Estimated by a model fitted to DFT

{"compound": "cubic YbHg (111)/cubic CaF2 (111)", "method": "surrogate r2SCAN+rVV10", "remark": "this method failed a lab check: work of separation", "ideal work of separation [J/m^2]": 0.67}
{"compound": "rhombohedral NaTlO2 (10-14)/cubic RbCl (100)", "method": "surrogate r2SCAN+rVV10", "ideal work of separation [J/m^2]": 0.34}
{"compound": "V (110)/ZnF2 (110) stack", "method": "surrogate r2SCAN+rVV10", "remark": "this method failed a lab check: a work of adhesion's change between two substrates", "ideal work of separation [J/m^2]": 1.64}
{"compound": "hexagonal LaSeF (10-12)/SiC (100) (F-43m)", "method": "surrogate r2SCAN+rVV10", "ideal work of separation [J/m^2]": 2.18}
{"compound": "P4/mmm BaNb4O6(001) on P63mc InN(11-20)", "method": "surrogate r2SCAN+rVV10", "remark": "this method failed a lab check: work of separation", "ideal work of separation [J/m^2]": 2.05}
{"compound": "fcc Cu (100)/tetragonal Ta2Si (112)", "method": "surrogate r2SCAN+rVV10", "ideal work of separation [J/m^2]": 3.73}
{"compound": "CsCl-type PrMg (110)/B2 YbIn (110)", "method": "surrogate r2SCAN+rVV10", "ideal work of separation [J/m^2]": 2}
{"compound": "orthorhombic Ni2Si (001)/cubic Laves phase YNi2 (100)", "method": "surrogate r2SCAN+rVV10", "ideal work of separation [J/m^2]": 3.64}